Neural-network predictions for materials that may not exist (not first-principles results)

| Compound | Symmetry | Method | Mean interband ε2 from 800 to 2500 nm |
|---|---|---|---|
| GaCu4Al | Amm2 | ML-DFT-r2SCAN | 21 |
| NaLa2Ti6Bi10 | Fmmm | ML-r²SCAN+rVV10 | 29 |
| Ba3Ca15Nb12InSn6 | P1 | ML-DFT-r2SCAN | 28 |
| Cu3Pb2 | Fm-3m | ML-DFT-r2SCAN | 52 |
| Tm6C2AsSe3 | C2/m | ML-DFT-r2SCAN | 1 |
| Co2VIn | Fm-3m | ML-DFT-r2SCAN | 20 |
| Si4Ru3Sn | P4/mmm | ML-DFT-r2SCAN | 22 |
| ordered CuPd2Al0.5In0.5 | R-3m | ML-DFT-r2SCAN | 16 |
| LiFe2Ge3 | Pnnm | ML-DFT-r2SCAN | 27 |
| LaBRuO6 | P312 | ML-r²SCAN+U | 1 |
| YCoGe | Pnma | ML-DFT-r2SCAN | 26 |
| Ta6C2N | P-31m | ML-DFT-r2SCAN | 28 |
| Hf2TiAlAs | Imm2 | ML-DFT-r2SCAN | 34 |
| Ti4Mg3Pd | Pm | ML-DFT-r2SCAN | 42 |
| Ca4Ir2O | P21/m | ML-DFT-r2SCAN | 14 |
| CoHgP2 | P63/mmc | ML-DFT-r2SCAN | 14 |
| Pb2YSnO6 | Fm-3m | ML-DFT-r2SCAN | 1 |
| Sc4C2BiP | P-6m2 | ML-DFT-r2SCAN | 11 |
| MgAg3Ga | P21/c | ML-DFT-r2SCAN | 56 |
| MgIn2Ga3 | C2/c | ML-DFT-r2SCAN | 97 |
| ordered Pr2Ge2Te0.125S0.875 | P4/m | ML-DFT-r2SCAN | 19 |
| Ca2Rh5CrGa2 | P4/mbm | ML-DFT-r2SCAN | 40 |
| Sr2Sc2Bi2S | I4/mmm | ML-r²SCAN+rVV10 | 9 |
| Zr2Hg | I4/mcm | ML-DFT-r2SCAN | 44 |
| AgGeTe | R-3m | ML-r²SCAN+rVV10 | 10 |
| TaMgRh | Fmm2 | ML-DFT-r2SCAN | 37 |
| Ta9Fe2Cu4Sn9 | P4/mmm | ML-DFT-r2SCAN | 40 |
| LaInGaGe | Pmmm | ML-DFT-r2SCAN | 44 |
| La3Ta2Zn9 | Immm | ML-DFT-r2SCAN | 46 |
| Ba2Au3In4Sn | P-4m2 | ML-DFT-r2SCAN | 35 |
| FeIr2Ga5 | P-4n2 | ML-DFT-r2SCAN | 24 |
| BaAu6P2 | P4/mmm | ML-DFT-r2SCAN | 18 |